Machine-learning estimates, not calculations

Q: What does ML-predicted r2SCAN+rVV10 give for Cmcm YGe3(010) on Pm-3m RbHgF3(100) (remark: this method failed a lab check: work of separation)?
A: The work of separation (WoS) is 4.62 J m-2.

Q: What does ML-predicted r2SCAN+rVV10 give for PdSi(011) on top of Ti₃Al(20-21)?
A: The work of separation (WoS) is 3.29 J m-2.

Task: estimate the ML-predicted r2SCAN+rVV10 result for TiPtGe(110) on top of CuInSe₂(110).
Answer: work of separation (WoS) 2.04 J m-2

Task: estimate the ML-predicted r2SCAN+rVV10 result for Nb₂GaC(0001) on top of Ir₄Si₅(100).
Answer: work of separation (WoS) 4.06 J m-2

Q: What does ML-predicted r2SCAN+rVV10 give for Nb₅N₆(10-10) on top of LaRh₂(100)?
A: The work of separation (WoS) is 3.6 J m-2.

Task: estimate the ML-predicted r2SCAN+rVV10 result for K(110) on Si-ended Mo5Si3(110) (W5Si3 structure) (remark: this method has passed no lab check, and failed one on pairs that react).
Answer: interfacial cleavage energy 1.09 J m-2

Q: What does ML-predicted r2SCAN+rVV10 give for P63/mmc Hf2S(0001) on R-3m B6P(0001) (remark: this method failed a lab check: work of separation)?
A: The work of separation (WoS) is 4.47 J m-2.

Task: estimate the ML-predicted r2SCAN+rVV10 result for Pnnm PtO2(100) on F-43m ScPdSb(110).
Answer: work of separation (WoS) 3.66 J m-2

Q: What does ML-predicted r2SCAN+rVV10 give for AuZn(111) on top of PrPt₂(100)?
A: The work of separation (WoS) is 2.85 J m-2.

Task: estimate the ML-predicted r2SCAN+rVV10 result for Hf(0001) on MgB-ended MgB2(10−14) (aluminium diboride structure) (remark: this method has passed no lab check, and failed one on pairs that react).
Answer: interfacial cleavage energy 3.66 J m-2

Task: estimate the ML-predicted r2SCAN+rVV10 result for Mg(0001) on top of MoB₂(10-14).
Answer: work of separation (WoS) 2.53 J m-2

Q: What does ML-predicted r2SCAN+rVV10 give for ZrTe(10-11) on top of Ba₃W₂O₉(01-12) (remark: this method failed a lab check: work of separation)?
A: The work of separation (WoS) is 1.22 J m-2.

Task: estimate the ML-predicted r2SCAN+rVV10 result for TiRu(100) on top of tetragonal ZrO₂(100) (remark: this method failed a lab check: work of separation).
Answer: work of separation (WoS) 2.27 J m-2

Task: estimate the ML-predicted r2SCAN+rVV10 result for ThNi₂(10-10) on top of SnO₂(100) (remark: this method failed a lab check: work of separation).
Answer: work of separation (WoS) 3.42 J m-2

Q: What does ML-predicted r2SCAN+rVV10 give for a film of Zn(0001) on GaPO₄(01−12) (remark: this method failed a lab check: a work of adhesion's change between two substrates)?
A: The interfacial cleavage energy is 0.46 J m-2.

Task: estimate the ML-predicted r2SCAN+rVV10 result for Fm-3m Ag(100) on P63/mmc PtSn(10-11).
Answer: work of separation (WoS) 2.09 J m-2

Q: What does ML-predicted r2SCAN+rVV10 give for tetragonal PbTiO₃(100) on top of Ag₂SO₄(011)?
A: The work of separation (WoS) is 1.12 J m-2.

Q: What does ML-predicted r2SCAN+rVV10 give for LaCd(110) on top of Na(110)?
A: The work of separation (WoS) is 0.79 J m-2.

Task: estimate the ML-predicted r2SCAN+rVV10 result for P63/mmc AuSn(10-10) on Fm-3m Xe(111) (remark: this method failed a lab check: work of separation).
Answer: work of separation (WoS) 0.18 J m-2

Task: estimate the ML-predicted r2SCAN+rVV10 result for tetragonal MoO₂(001) on top of V₅Si₃(100).
Answer: work of separation (WoS) 4.51 J m-2

Task: estimate the ML-predicted r2SCAN+rVV10 result for Bi₂In₄S₉(100) on top of NaLuS₂(10-14).
Answer: work of separation (WoS) 0.48 J m-2

Q: What does ML-predicted r2SCAN+rVV10 give for CoSi₂(111) on top of Zr₅Si₃(10-11)?
A: The work of separation (WoS) is 3.3 J m-2.

Q: What does ML-predicted r2SCAN+rVV10 give for a film of Sr(001) on LaAlO₃(10−14) (remark: this method failed a lab check: a work of adhesion's change between two substrates)?
A: The interfacial cleavage energy is 0.99 J m-2.

Q: What does ML-predicted r2SCAN+rVV10 give for NbTe₄(100) on top of Mo₃Ga(110)?
A: The work of separation (WoS) is 2.63 J m-2.